Calculated results with some random noise added

1. α-Al2O3, N_O-Y_Al pair: approximate HSE06 (remark: the host may rearrange around N_O–Y_Al(+3)) stabilization energy of the pair in N_O(+3) + Y_Al(0) → N_O–Y_Al(+3) 1.09 eV
2. diamond cubic Si (Fd-3m), one Cu atom in an interstitial position in the first coordination shell of Al occupying one Si site: approximate HSE06 binding energy (positive if they attract) (Al_Si(-1) + Cu_i(+1) → Al_Si–Cu_i(0)) 0.58 eV
3. monoclinic HfO2 (P21/c), Al on the Hf site paired with a F_i interstitial: approximate HSE06 (remark: Al_Hf–F_i(0) can rearrange into a lower defect; Al_Hf–F_i can rearrange into a lower defect; the host may rearrange around Al_Hf(+1); F_i(+1) can rearrange into a lower defect; F_i can rearrange into a lower defect) binding energy for E_F pinned at the host's own trapped hole's level 1.15 eV
4. wurtzite GaN (P63mc), nearest-neighbor pair of an extra, interstitial fluorine atom and indium in place of one gallium atom: approximate HSE06 (remark: In_Ga–F_i can rearrange into a lower defect; F_i can rearrange into a lower defect) equilibrium binding energy at the conduction band's bottom 0.04 eV